A fitted model's guesses for real and hypothetical materials (not first-principles results):

[ML-r2SCAN+rVV10] amorphous Al₂O₃–WO₃–La₂O₃ (68.1 mol% Al₂O₃, 27.6 mol% WO₃, 4.3 mol% La₂O₃) (remark: a learned potential made the glass): Young's modulus E = 118 GPa
[ML-r2SCAN+rVV10] amorphous Sn52Si27Ga12In9 oxide (remark: a learned potential made the glass): Young's modulus E = 101 GPa
[ML-r2SCAN+rVV10] amorphous Si₀.₅₁Hf₀.₂₆Al₀.₂₃O₀.₇₅N₀.₇₅ (remark: a learned potential made the glass): Young's modulus E = 163 GPa
[ML-r2SCAN+rVV10] amorphous Ti79La12Sn9 oxide (remark: a learned potential made the glass): Young's modulus E = 117 GPa
[ML-r²SCAN] amorphous W51Pt28Co17B4 (remark: a learned potential made the glass; the modulus is about 15% above a fully relaxed glass's): Young's modulus E = 183 GPa
[ML-r2SCAN+rVV10] amorphous HfO₂–SiO₂–Ta₂O₅ (63.3 mol% HfO₂, 25.6 mol% SiO₂, 11.1 mol% Ta₂O₅) (remark: a learned potential made the glass): Young's modulus E = 110 GPa
[ML-r2SCAN+rVV10] amorphous H₂₂Si₇₈ (density 2.329 g/cm³) (remark: a learned potential made the glass): Young's modulus E = 105 GPa
[ML-r2SCAN+rVV10] amorphous Al86La14 oxynitride with 11% N (remark: a learned potential made the glass): Young's modulus E = 139 GPa